Estimates from a network trained on simulations for known or invented materials (not simulated directly)

When the (22$\bar{1}$) facet of TiCrNaS$_{4}$ (space group Cm) is calculated with ML-r2SCAN, the surface energy σ is 0.45 J/m².
When the (111) surface of Gd3Sn6B13O36 (space group P1) is calculated with ML-r2SCAN, the surface energy σ is 1.03 J/m².
We ran ML-r2SCAN+rVV10 on melt-quenched amorphous (SiO$_{2}$)$_{0.72}$(TiO$_{2}$)$_{0.28}$ (remark: a learned potential made the glass) and found that its formation energy per atom is -3.04 eV atom⁻¹.
When LiZr2(PO4)3 (space group P21/c) is calculated with ML-HSE06, the estimated bandgap energy is 6.40 eV.